Estimates from a network trained on simulations for real and hypothetical materials (not calculations).

yttrium sulfide [Fddd], (001) slab
functional: ML-BEEF-vdW, on RPBE's structures
adsorption energy of S by BEEF-vdW: 0.03 eV

Zn2Si2SbAs3 [C2]
functional: ML-r2SCAN meta-GGA
mean lattice thermal conductivity with one isotope of each element at 300 K by the Boltzmann equation in r2SCAN: 17.1 W/(m K)

Li4Sc3Ag2Sb3S12 [P-1]
functional: ML-r2SCAN meta-GGA
hole mass: 0.98 m_e

SrLa2In2O7 [I4/mmm]
functional: ML-r2SCAN meta-GGA
electronic permittivity by r2SCAN: 4.23

Mg2Ta4N3 [R-3m]
functional: ML-r2SCAN meta-GGA
formation energy: -0.91 eV per atom

NaGaTe2 [Pna2_1]
functional: ML-r2SCAN meta-GGA
hole mass: 0.80 m_e

BiAlO3/Ba0.5Sr0.5Ti0.25Ge0.75O3 (substrate: SrTiO3(001))
functional: an ML model of a dielectric-dependent hybrid + spin-orbit coupling
remark: this method failed a lab check
hole barrier from the first layer into the second: 0.57 eV

ScAs/AlN(10-10)
functional: ML-r2SCAN meta-GGA
interface energy: 2.12 J/m²

P6_3/mmc Hf(10-10) on I4_1/amd TaBO4(110)
functional: ML-r²SCAN+rVV10 with HSE06 band edges
remark: this method failed a lab check
electron barrier: 0.80 eV

amorphous As–Sb–S (39 at.% As, 16 at.% Sb and 45 at.% S)
functional: ML-r²SCAN+D3
remark: a learned potential made the glass
formation energy: -0.05 eV/atom

Fm-3m Pt(111) on R-3m Bi2GeTe4(0001)
functional: ML-r²SCAN+rVV10 with HSE06 band edges
remark: this method failed a lab check
electron barrier: -0.19 eV

Si1−xSnx (x = 0.125)/ZnSe1−xTex (x = 0.125) (substrate: Si0.25Ge0.75(001))
functional: ML-HSE06 + spin-orbit coupling
remark: this method failed a lab check
electron barrier from the first layer into the second: 0.35 eV

Ba0.5Sr0.5Sn0.5Ti0.5O3/NaNbxSb1−xO3 (x = 0.75) (substrate: Ba0.5Ca0.5TiO3(001))
functional: an ML model of a dielectric-dependent hybrid + spin-orbit coupling
remark: this method failed a lab check
electron barrier from the first layer into the second: -1.52 eV

RbTlGeO3 [C2/m]
functional: ML-r²SCAN+rVV10
mean electron effective mass: 0.79 electron masses

Al0.1875Ga0.8125As0.0625Sb0.9375/Zn0.625Mg0.375Se0.5625Te0.4375 on InAs(110)
functional: ML-HSE06 + spin-orbit coupling
remark: this method failed a lab check
electron barrier from the first layer into the second: -0.09 eV

amorphous Hf-Lu-O-N (cation ratio Hf:Lu = 82:18, N/(N+O) = 0.25)
functional: ML-r²SCAN+rVV10
remark: a learned potential made the glass
density: 9.80 g/cm³

Fm-3m Pt(110)/P6_3mc CdS(11-20)
functional: ML-r²SCAN+rVV10
remark: this method failed a lab check
work of separation: 1.88 J/m²

La in Al at 850 K
functional: ML-r2SCAN meta-GGA
free energy of segregation to grain boundaries: -1.79 eV

NiNbAsO6 [P-31c]
functional: ML-r²SCAN+U
bulk modulus: 162 GPa

Au(111) on PtSi(210) (MnP structure)
functional: ML-r²SCAN+rVV10
remark: this method failed a lab check
work of separation: 2.25 J/m²

Al3IrIn3Ge2 [P-62m]
functional: ML-HSE06 hybrid DFT
estimated band gap: 0.00 eV

calcium [R-3m], dilute Zr solute
functional: ML-r²SCAN+rVV10
heat of solution from its element: 1.14 eV

Pd(001)/rock salt-structured TaN(001) stack
functional: ML-r²SCAN+rVV10
remark: this method failed a lab check
work of separation: 3.72 J/m²

Co3Sn2O7 [Cmc2_1], 300 K
functional: ML-r2SCAN meta-GGA
isotopically pure lattice thermal conductivity: 7.8 W/(m K)

C17H15N3 [P-1], O_N
functional: ML-HSE06 hybrid DFT
remark: further charges may be stable
transition level above valence band (+1/0): 1.42 eV

Cu(111)/ReB2(11−20) stack
functional: ML-r²SCAN+rVV10
remark: this method failed a lab check
work of separation: 4.01 J/m²

silver [P6_3/mmc], dilute Zn solute
functional: ML-r2SCAN meta-GGA
heat of solution from its element: -0.05 eV

Mg2GaNiGe4Se5 [I-42m]
functional: ML-r2SCAN meta-GGA
estimated band gap: 0.00 eV

Ba2Pd2Bi [Immm]
functional: ML-r²SCAN+rVV10
formation energy: -0.78 eV per atom

CH6GeI3N3 [P21/c], neutral H vacancy, H-rich
functional: ML-r2SCAN meta-GGA
formation energy: 1.82 eV

Th2CrO4(AsO4)2 [P32], neutral O vacancy, O-rich
functional: ML-r2SCAN meta-GGA
formation energy: 1.91 eV

MnNi2O4 [P4_2/mbc], (110) slab
functional: ML-r2SCAN meta-GGA
ionization potential: 5.65 eV